Estimated by a model fitted to DFT

Crystal & Functional & Remark & Work of separation [J/m²] \\
\hline
VN(100)/BaTe(100) & ML-r²SCAN+rVV10 & this method failed a lab check: work of separation & 0.63 \\
MgCu$_{2}$(111)/AgInSe$_{2}$(110) & ML-r²SCAN+rVV10 & this method failed a lab check: work of separation & 1.45 \\
Zr$_{5}$Te$_{6}$(11-20)/VTc(110) & ML-r²SCAN+rVV10 & - & 2.79 \\
Zr$_{5}$Ge$_{3}$(10-10)/LaGaO$_{3}$(100) & ML-r²SCAN+rVV10 & this method failed a lab check: work of separation & 3.08 \\
AgMg(110) on corundum-structured Al$_{2}$O$_{3}$(0001) & ML-r²SCAN+rVV10 & this method failed a lab check: a work of adhesion's change between two substrates & 1.12 \\
P4/mbm YB4(110) on P6/mmm CoSn(10-10) & ML-r²SCAN+rVV10 & - & 3.15 \\
Ti$_{3}$AlC$_{2}$(0001)/HfSiO$_{4}$(101) & ML-r²SCAN+rVV10 & this method failed a lab check: work of separation & 2.1 \\
Re(0001) on Nb2O5(111) (B-type pentoxide structure) & ML-r²SCAN+rVV10 & this method failed a lab check: a work of adhesion's change between two substrates & 1.61 \\
PtTe$_{2}$(0001)/Pr$_{2}$O$_{2}$Te(101) & ML-r²SCAN+rVV10 & this method failed a lab check: work of separation & 0.5 \\
LaZn(100)/TiAlN$_{2}$(110) [rock salt (100)] & ML-r²SCAN+rVV10 & - & 1.57 \\
W(110) on PtSi(210) (MnP structure) & ML-r²SCAN+rVV10 & this method has passed no lab check, and failed one on pairs that react & 3.78 \\
R-3m Sb(0001) on I4/mcm Ta2Ni(101) & ML-r²SCAN+rVV10 & - & 2.8 \\
Fddd TiSi2(111) on P63/mmc Ti(10-10) & ML-r²SCAN+rVV10 & - & 4.05 \\
Fm-3m Pt(111) on I-42d CuBSe2(110) & ML-r²SCAN+rVV10 & this method failed a lab check: work of separation & 1.82 \\
Fm-3m Cu(111) on I-42d AgAlTe2(101) & ML-r²SCAN+rVV10 & this method failed a lab check: work of separation & 1.29 \\
P63/mcm Nb5N6(0001) on P63/mmc Zn(0001) & ML-r²SCAN+rVV10 & - & 2.02 \\
IrF$_{3}$(10-11)/ScTaO$_{4}$(010) & ML-r²SCAN+rVV10 & - & 1.23 \\
P-6m2 GaSe(0001) on I41/amd TbVO4(110) & ML-r²SCAN+rVV10 & - & 0.24 \\
Mg(10-11)/ZrOS(110) & ML-r²SCAN+rVV10 & this method failed a lab check: work of separation & 1.14 \\
Pm-3m ScRh3(100) on P-3m1 Ni2In3(10-10) & ML-r²SCAN+rVV10 & - & 3.59 \\
V$_{3}$Sb(100)/FeAl$_{6}$(111) & ML-r²SCAN+rVV10 & - & 3.32 \\
Ti$_{3}$InN(100)/cubic CuI(110) & ML-r²SCAN+rVV10 & this method failed a lab check: work of separation & 1.43 \\
ThN(111)/Cu$_{3}$PSe$_{4}$(010) & ML-r²SCAN+rVV10 & this method failed a lab check: work of separation & 3.38 \\
P-4m2 Si3Ge(110) [diamond structure (100)] on I41/a CaWO4(001) & ML-r²SCAN+rVV10 & - & 1.45 \\
C2/m TiO(201) on P6/mmm LaCu2(10-11) & ML-r²SCAN+rVV10 & - & 2.04 \\
InN(0001)B/tetragonal ZrO$_{2}$(101) & ML-r²SCAN+rVV10 & - & 2.62 \\
PtSb(10-10)/V$_{3}$Sb(110) & ML-r²SCAN+rVV10 & - & 3.9 \\
PaN(100)/TaAs$_{2}$(10-1) & ML-r²SCAN+rVV10 & - & 2.12 \\
AuSn(0001)/PdGe(011) & ML-r²SCAN+rVV10 & - & 2 \\
Fe$_{2}$B(101)/Ni$_{3}$Sn$_{4}$(20-1) & ML-r²SCAN+rVV10 & - & 3.28 \\
Co$_{2}$FeAl(100)/PrOI(001) & ML-r²SCAN+rVV10 & this method failed a lab check: work of separation & 0.76 \\
Pm-3m PrCd(111) on Pm-3m SrTiO3(100) & ML-r²SCAN+rVV10 & this method failed a lab check: work of separation & 2.17 \\